RuGdSi$_2$ [Pnma] / ML-r2SCAN / mean sound speed: 3.60 km/s
CaAu4Pb [F-43m] / ML-r2SCAN / mean sound speed: 1.64 km/s
Sn$_2$Zn$_8$In [C2/m] / ML-r2SCAN / mean sound speed: 1.74 km/s
CuAlRh [P4/nmm] / ML-r2SCAN / mean sound speed: 3.39 km/s
AgPdF4 [P21/c] / ML-r2SCAN / mean sound speed: 1.89 km/s
LaGa2In2 [I4/mmm] / ML-r2SCAN / mean sound speed: 1.92 km/s
Pt$_4$RhSc [C2/m] / ML-r2SCAN / mean sound speed: 2.67 km/s
TaNiAl [Imma] / ML-r2SCAN / mean sound speed: 3.86 km/s
Al$_3$RhPt$_2$ [Pmma] / ML-r2SCAN / mean sound speed: 2.48 km/s
CdSiN$_2$ [Pna2$_1$] / ML-r2SCAN / mean sound speed: 4.49 km/s
Co$_2$Ta$_4$Ge$_3$ [Pnnm] / ML-r2SCAN / mean sound speed: 3.10 km/s
CaGa4Zn2 [I4/mmm] / ML-r2SCAN / mean sound speed: 2.07 km/s
ZnAl$_4$Zr [F$\bar{4}$3m] / ML-r2SCAN / mean sound speed: 3.58 km/s
Cu$_3$NiHf$_2$ [P4mm] / ML-r2SCAN / mean sound speed: 2.53 km/s
Si$_7$Ru [P$\bar{4}$3m] / ML-r2SCAN / mean sound speed: 5.29 km/s
CuGa$_6$In$_2$Cr$_3$MgSe$_{16}$ [Cmcm] / ML-r2SCAN+rVV10 / mean sound speed: 2.41 km/s